Estimated by a model fitted to DFT

Sb (0001)/NdHg (110) by ML-predicted r2SCAN+rVV10 -> work of separation 1.24 J/m²
YH2 (110)/SrMg2N2 (10-11) by ML-predicted r2SCAN+rVV10 (remark: this method failed a lab check: work of separation) -> work of separation 1.43 J/m²
BaBiO3 (001)/ilmenite-type CaSnO3 (01-12) by ML-predicted r2SCAN+rVV10 -> work of separation 1.19 J/m²
P63/mmc Hf(10-11) on Pnma Ni2Si(001) by ML-predicted r2SCAN+rVV10 -> work of separation 5.32 J/m²
MoB (001)/Mg3NF3 (100) by ML-predicted r2SCAN+rVV10 (remark: this method failed a lab check: work of separation) -> work of separation 1.14 J/m²
film of Pd (111) on LaScO3 (010) (orthorhombic perovskite structure) by ML-predicted r2SCAN+rVV10 (remark: this method failed a lab check: a work of adhesion's change between two substrates) -> work of separation 1.44 J/m²
NiAl(110) on YAlO3(001) (orthorhombic perovskite structure) by ML-predicted r2SCAN+rVV10 (remark: this method failed a lab check: a work of adhesion's change between two substrates) -> work of separation 1.71 J/m²
P4/nmm PrOCl(001) on Fm-3m LiF(100) by ML-predicted r2SCAN+rVV10 -> work of separation 0.26 J/m²